Surrogate-model predictions

When yttrium at the hafnium position neighboring an interstitial vanadium atom in monoclinic HfO2 is calculated with estimated HSE06 (remark: shallow levels aren't counted), the (−1/0) level relative to the valence band maximum is 4.24 eV.